The accepted ML-estimated modulus of compression of the titanium hafnium cobalt carbide TiHfCoC [P6$_{3}$/mmc, hexagonal] is 144 GPa.
Tb8Sb2S15 features an ML-estimated band gap of 1.90 eV.
Yb3In5O12, ML-estimated high-frequency dielectric constant: 3.9 (RT)
the europium gold fluoride Eu$_{2}$Au$_{5}$F$_{21}$ is associated with an ML-estimated volume per atom of 16.01 Å³/atom.
This thesis concerns TeSBrF, which has an ML-estimated volume per atom of 28 Å^3.
Meanwhile, the ML-estimated Youngs modulus of the V-W compound V$_{0.92}$W$_{0.08}$ is 123 GPa.
Re: ML-estimated formation enthalpy of the Co-Tb-Al compound Co$_{2}$TbAl (Fm$\bar{3}$m, cubic)
It's -0.38 eV/atom.
Lab notebook, p. 12: KAlGeSe4, ML-estimated forbidden gap = 2.56 eV